Estimated by a model fitted to DFT

We ran ML-estimated HSE06 on C on N's site next to I on N's site in wurtzite AlN (P63mc) (remark: shallow levels aren't counted) and found that its E_CBM - E(2+/+) is 4.72 eV.